Ag(001) on BaO(110) (rock salt structure) was studied in ML-r²SCAN+rVV10 (remark: this method failed a lab check), where its work of separation equals 0.9 J/m².
Within ML-r2SCAN, Na2ZnSnSe4 (Cc) is found to have an electronic permittivity by r2SCAN of 5.2.